{"formula": "a-Ga16S59Se11Si14", "xc": "ML-r2SCAN+D3", "remark": "a learned potential made the glass", "energy of formation [eV per atom]": -0.5}
{"formula": "a-Si0.74Al0.18Ta0.08O1.95", "xc": "ML-DFT-r2SCAN", "remark": "a learned potential made the glass", "energy of formation [eV per atom]": -2.9}
{"formula": "amorphous Si66Al30La4 oxide", "xc": "ML-DFT-r2SCAN", "remark": "a learned potential made the glass", "energy of formation [eV per atom]": -3.0}
{"formula": "a-As39Ge21S36Se4", "xc": "ML-r2SCAN+D3", "remark": "a learned potential made the glass", "energy of formation [eV per atom]": -0.1}
{"formula": "a-SiYOxNy (Si:Y = 65:35, O:N = 74:26)", "xc": "ML-DFT-r2SCAN", "remark": "a learned potential made the glass", "energy of formation [eV per atom]": -2.7}
{"formula": "a-Si0.67Mg0.33O1.67", "xc": "ML-DFT-r2SCAN", "remark": "a learned potential made the glass", "energy of formation [eV per atom]": -2.9}
{"formula": "amorphous Al42Si39La19 oxide", "xc": "ML-DFT-r2SCAN", "remark": "a learned potential made the glass", "energy of formation [eV per atom]": -3.2}
{"formula": "a-Ga9Ge57S34", "xc": "ML-r2SCAN+D3", "remark": "a learned potential made the glass", "energy of formation [eV per atom]": -0.2}
{"formula": "a-As18Ge17Se47Ta11Te7", "xc": "ML-r2SCAN+D3", "remark": "a learned potential made the glass", "energy of formation [eV per atom]": -0.2}
{"formula": "a-SiAlYOxNy (Si:Al:Y = 69:25:6, O:N = 64:36)", "xc": "ML-DFT-r2SCAN", "remark": "a learned potential made the glass", "energy of formation [eV per atom]": -2.3}
{"formula": "a-Ge13Si9Te78", "xc": "ML-r2SCAN+D3", "remark": "a learned potential made the glass", "energy of formation [eV per atom]": 0.1}
{"formula": "a-TaSiLaOxNy (Ta:Si:La = 57:35:8, O:N = 61:39)", "xc": "ML-DFT-r2SCAN", "remark": "a learned potential made the glass", "energy of formation [eV per atom]": -2.2}
{"formula": "a-Al0.47Sc0.27Si0.26O1.63", "xc": "ML-DFT-r2SCAN", "remark": "a learned potential made the glass", "energy of formation [eV per atom]": -3.2}
{"formula": "a-AlSiOxNy (Al:Si = 51:49, O:N = 68:32)", "xc": "ML-DFT-r2SCAN", "remark": "a learned potential made the glass", "energy of formation [eV per atom]": -2.3}
{"formula": "a-SiTaScOxNy (Si:Ta:Sc = 80:14:6, O:N = 91:9)", "xc": "ML-DFT-r2SCAN", "remark": "a learned potential made the glass", "energy of formation [eV per atom]": -2.7}
{"formula": "a-SiYOxNy (Si:Y = 51:49, O:N = 84:16)", "xc": "ML-DFT-r2SCAN", "remark": "a learned potential made the glass", "energy of formation [eV per atom]": -3.0}